A fitted model's guesses (not first-principles results)

compound & method & remark & Young's modulus [GPa] \\
\hline
amorphous 77.3HfO₂·22.7P₂O₅ & ML-r²SCAN+rVV10 & a learned potential made the glass & 93 \\
amorphous Te₈₄Se₁₆ & ML-r²SCAN+rVV10 & a learned potential made the glass & 18 \\
amorphous Fe93Ge7 oxynitride with 85% N & ML-r²SCAN+rVV10 & a learned potential made the glass & 126 \\
amorphous Hf₀.₈₅Si₀.₁₅O₁.₀₈₅N₀.₆₁ & ML-r²SCAN+rVV10 & a learned potential made the glass & 157 \\
amorphous Ba57Al25Ti18 oxide & ML-r²SCAN+rVV10 & a learned potential made the glass & 53 \\
amorphous Ti82Y18 oxynitride with 40% N & ML-r²SCAN+rVV10 & a learned potential made the glass & 149 \\
amorphous Sb47Ge12Te22Se19 & ML-r²SCAN+rVV10 & a learned potential made the glass & 25 \\
amorphous Ni₇₆B₂₄ & ML-r2SCAN meta-GGA & a learned potential made the glass; the modulus is about 15% above a fully relaxed glass's & 137 \\